Surrogate-model predictions

* β-YF3-structured YF₃ (111)–Al (111) interface: ML-estimated r²SCAN+rVV10 (remark: this method failed a lab check: a work of adhesion's change between two substrates) interfacial work of separation 0.5 J/m2
* C15 PrPt₂ (110)/α-V₃S (110) interface: ML-estimated r²SCAN+rVV10 interfacial work of separation 3 J/m2
* hexagonal Hf (101̄0)/tetragonal Ni₃P (110) interface: ML-estimated r²SCAN+rVV10 interfacial work of separation 4 J/m2
* loellingite FeAs₂ (101)/tetragonal BaZrN₂ (001) interface: ML-estimated r²SCAN+rVV10 interfacial work of separation 1 J/m2
* rhombohedral LaCuO₂ (011̄2)/tetragonal GeO₂ (100) interface: ML-estimated r²SCAN+rVV10 interfacial work of separation 0.6 J/m2
* trigonal SiTe₂ (011̄1)/trigonal SrMg₂N₂ (0001) interface: ML-estimated r²SCAN+rVV10 (remark: this method failed a lab check: work of separation) interfacial work of separation 0.6 J/m2
* Fm-3m PbSe(100) on Fm-3m Ar(110): ML-estimated r²SCAN+rVV10 interfacial work of separation 0.1 J/m2
* hexagonal VB₂ (101̄1)/hexagonal PtSb (101̄0) interface: ML-estimated r²SCAN+rVV10 interfacial work of separation 1.4 J/m2
* rhombohedral Pt₃Te₄ (0001)/cubic BaSe (100) interface: ML-estimated r²SCAN+rVV10 (remark: this method failed a lab check: work of separation) interfacial work of separation 0.4 J/m2
* hexagonal WC (101̄0)/tetragonal RbN₃ (112) interface: ML-estimated r²SCAN+rVV10 (remark: this method failed a lab check: work of separation) interfacial work of separation 0.7 J/m2
* N-terminated ε-Fe2N-structured Ta₂N (0001)–Na (110) interface: ML-estimated r²SCAN+rVV10 (remark: this method has passed no lab check, and failed one on pairs that react) interfacial work of separation 1.4 J/m2
* hexagonal NiAs (101̄0)/hexagonal MgB₂ (101̄1) interface: ML-estimated r²SCAN+rVV10 interfacial work of separation 1.8 J/m2
* orthorhombic Cu₃Ge (001)/tetragonal SrMoO₄ (101) interface: ML-estimated r²SCAN+rVV10 (remark: this method failed a lab check: work of separation) interfacial work of separation 0.5 J/m2
* cubic Mg₃NF₃ (100)/hexagonal MoTe₂ (0001) interface: ML-estimated r²SCAN+rVV10 interfacial work of separation 0.4 J/m2
* P-Ti₃AlC (100)/tetragonal ZnF₂ (100) interface: ML-estimated r²SCAN+rVV10 (remark: this method failed a lab check: work of separation) interfacial work of separation 1.7 J/m2
* cubic ScPt (110)/tetragonal Sr₂ZnN₂ (001) interface: ML-estimated r²SCAN+rVV10 (remark: this method failed a lab check: work of separation) interfacial work of separation 1.2 J/m2
* R-3 ScCl3(0001) on Fm-3m CsH(100): ML-estimated r²SCAN+rVV10 interfacial work of separation 0.2 J/m2
* cubic CoGa (110)/hexagonal InN (112̄0) interface: ML-estimated r²SCAN+rVV10 (remark: this method failed a lab check: work of separation) interfacial work of separation 1.8 J/m2
* Pu2C3-type Y₂C₃ (100)/monoclinic NdS₂ (010) interface: ML-estimated r²SCAN+rVV10 (remark: this method failed a lab check: work of separation) interfacial work of separation 2.3 J/m2
* hexagonal WC (101̄1)/cubic CdTe (110) interface: ML-estimated r²SCAN+rVV10 (remark: this method failed a lab check: work of separation) interfacial work of separation 1.5 J/m2
* Fd-3m YPt2(111) on P21/c MoO2(10-1): ML-estimated r²SCAN+rVV10 interfacial work of separation 3.3 J/m2
* body-centered cubic Nb (111)/monoclinic Zn₃Mo₂O₉ (001) interface: ML-estimated r²SCAN+rVV10 (remark: this method failed a lab check: work of separation) interfacial work of separation 2.7 J/m2
* cubic YN (100)/tetragonal Zr₃GeO₈ (001) interface: ML-estimated r²SCAN+rVV10 interfacial work of separation 1.6 J/m2
* monoclinic NbTe₂ (201̄)/orthorhombic SiS₂ (100) interface: ML-estimated r²SCAN+rVV10 (remark: this method failed a lab check: work of separation) interfacial work of separation 0.2 J/m2